Approximate values: calculated results with some random noise added.

Within the approximate HSE06 approximation, the binding energy (positive = bound) for N_O⁻¹ + Liᵢ⁺¹ ⇌ (N_O–Liᵢ)⁰ for a Li interstitial defect complexed with N at the O position in wurtzite ZnO takes the value 1.02 eV.
According to approximate HSE06, the solute energy difference (germanium interior minus silicon interior) for the Ge/Si(111) heterojunction with Mg on an interfacial Ge or Si site (sheet concentration of 1.95×10¹⁴ atoms/cm²) equals about -1.1 eV.
In approximate HSE06, the binding energy (positive = bound) for Mg_Ga⁻¹ + Sc_Ga⁰ ⇌ (Mg_Ga–Sc_Ga)⁻¹ associated with Sc at the Ga position complexed with Mg at the Ga position in α-GaN is 0.32 eV.
Checked the approximate r2SCAN (VASP, relaxed) E_seg (bulk → site) for P substituting for Si in plane 4 (site 1, 4 Si neighbors) at the a-Co₀.₅₀Si₀.₅₀/Si interface, sample 3 and got about -0.66 eV.
When interstitial H at the In₀.₂₅Ga₀.₇₅N/GaN(0001) interface (sheet concentration of 2.85×10¹⁴ atoms/cm²) is treated with approximate r²SCAN, the energy to transfer the dopant from the GaN interior to the interface is -0.54 eV.
With exchange and correlation described by approximate r²SCAN, the migration energy (Em) for three-dimensional transport for Pd migration by the interstitial mechanism in ZnO (P63mc, wurtzite, charge 0) is about 0.62 eV.
We report the approximate HSE06 (Ansatz, unrelaxed, k points: 2) change in electron Schottky barrier height for the Ga-for-Ge substitution at site 3 in plane 1 of the a-Ti₀.₃₃(Si,Ge)0.67-on-Si₀.₅Ge₀.₅ contact (coordination 1 Ti + 2 Ge + 1 Si, sample 2) as 0.13 eV.
The approximate HSE06 binding energy (positive = bound) for neutral pair from neutral constituents for a Li interstitial defect complexed with Mg at the Hf position in monoclinic HfO₂ is 5.09 eV.
[approximate r2SCAN+rVV10 with HSE06 band edges] The conduction-band offset (HfO₂ minus GeS) for Pca21 HfO2(100) on Pnma GeS(001) is about 1.53 eV.
Question: For Na (interstitial) at the boundary between the Si₀.₅Ge₀.₅ layer and the underlying Si(111) (sheet concentration of 1.95×10¹⁴ atoms/cm²) (remark: the alloy is an ordered stand-in), what is the energy to transfer the dopant from the Si₀.₅Ge₀.₅ interior to the interface in approximate HSE06? Answer: about -0.04 eV.
What does approximate r2SCAN+rVV10 with HSE06 band edges give for the valence-band offset (WS₂ minus ZrSSe) of a bilayer with ZrSSe on top of WS₂ (remark: this method failed a lab check: barrier for holes)? about 0.15 eV.
For a system consisting of La on Hf's site next to interstitial H in monoclinic HfO2 (P21/c), the approximate r²SCAN binding energy (positive = bound) for La_Hf⁻¹ + Hᵢ⁺¹ ⇌ (La_Hf–Hᵢ)⁰ is 0.85 eV.
Going by approximate r²SCAN, the solute-vacancy binding energy (positive = attractive) for Ni-vacancy-assisted migration of Ni-site Ga in fcc Ni should be about 0.19 eV.
In approximate PBE0, the binding energy (positive = bound) for Lu_Hf⁻¹ + Sn_Hf⁻² ⇌ (Lu_Hf–Sn_Hf)⁻³ associated with Sn at the Hf position complexed with Lu at the Hf position in baddeleyite-type HfO₂ is -0.38 eV.
System: Sn for Si in plane 2 (site 4, with 3 Ti and 3 Si as neighbours) at a contact of amorphous Ti0.50Si0.50 on Si, sample 16; functional: approximate HSE06 + SOC; change in electron Schottky barrier height: about -0.11 eV.
Our approximate r²SCAN estimate of the migration energy (Em) for three-dimensional transport for Au migration by the interstitial mechanism in TiO2 (I41/amd, anatase, charge +1) is about 1.5 eV.
The approximate r²SCAN data give the metastable ε(+3/+2) − Ev for Ti at the Al position complexed with C at the O position in alpha-Al₂O₃ as 1.5 eV.
